Values estimated by a neural network for materials that may not exist (not simulated directly):

| Formula | Space group | System | Method | Remark | VBM depth below vacuum [eV] |
|---|---|---|---|---|---|
| rhombohedral ordered Cd0.5Zn0.5Te0.5Se0.5(11-20) slab | R3m, rhombohedral | from the bulk band edges | ML-HSE06 | - | 5.64 |
| triclinic C13H13ClCuN2O3(101) slab | P-1, triclinic | from the bulk band edges | ML-HSE06 | - | 6.54 |
| Cs5AuI4 | I4/m | (110) surface, from the bulk band edges | ML-HSE06 | - | 5.21 |
| rhombohedral RbLuTe2(10-11) slab | R-3m, rhombohedral | from the bulk band edges | ML-r²SCAN+rVV10 | - | 4.04 |
| Sn3Cr2O7 | Cmc21 | (110) surface, from the bulk band edges | ML-r²SCAN+U | - | 5.06 |
| rhombohedral AgAlO2(10-17) slab | R-3m, rhombohedral | from the bulk band edges | ML-HSE06 | - | 5.42 |
| tetragonal CoVO4(101) slab | I41/amd, tetragonal | from the bulk band edges | ML-r2SCAN | - | 7.47 |
| monoclinic Ca2Be13Si20C5N30(010) slab | Cm, monoclinic | from the bulk band edges | ML-r2SCAN | - | 5.42 |
| orthorhombic Tb2ZrSe5(010) slab | Pnma, orthorhombic | from the bulk band edges | ML-HSE06 | 4f levels left out | 5.84 |
| monoclinic KHTi2O4(010) slab | P21/c, monoclinic | from the bulk band edges | ML-HSE06 | - | 4.43 |
| monoclinic K6Ca5Nb8O28(001) slab | P21, monoclinic | from the bulk band edges | ML-HSE06 | - | 5.81 |
| trigonal TlTaTeO6(2-1-11) slab | P312, trigonal | from the bulk band edges | ML-HSE06 | - | 7.14 |
| triclinic C6H8O4Zn(112) slab | P-1, triclinic | from the bulk band edges | ML-r2SCAN | - | 6.99 |
| GeSeS | Ima2 | (100) surface, from the bulk band edges | ML-HSE06 | - | 6.57 |
| rhombohedral ordered Ba1.5Sr0.5ZnWO6(10-11) slab | R3m, rhombohedral | from the bulk band edges | ML-r2SCAN | - | 5.24 |
| tetragonal Ti2Pd2GaBi(116) slab | I-42d, tetragonal | from the bulk band edges | ML-HSE06 | - | 4.43 |
| C21H15NS2 | P-1 | (010) surface, from the bulk band edges | ML-r2SCAN | - | 4.80 |
| orthorhombic NaAlSiO4(010) slab | Pca21, orthorhombic | from the bulk band edges | ML-HSE06 | - | 8.28 |
| triclinic C6H6SrN10O2S(10-1) slab | P-1, triclinic | from the bulk band edges | ML-r²SCAN+rVV10 | - | 6.16 |
| RbNaZnP2O7 | P21/c | (100) surface, from the bulk band edges | ML-r2SCAN | - | 6.38 |
| orthorhombic ordered Rb0.5Li0.5Cl(100) slab | Cmcm, orthorhombic | from the bulk band edges | ML-HSE06 | - | 7.34 |
| cubic RbBaF3(110) slab | Pm-3m, cubic | from the bulk band edges | ML-HSE06 | - | 8.08 |
| PbEr2(AsO4)2(OH)2 | C2/m | (001) surface, from the bulk band edges | ML-r²SCAN+U | 4f levels left out | 6.79 |
| Ni(IO3)2 | P3 | (10-12) surface, from the bulk band edges | ML-r2SCAN | - | 6.93 |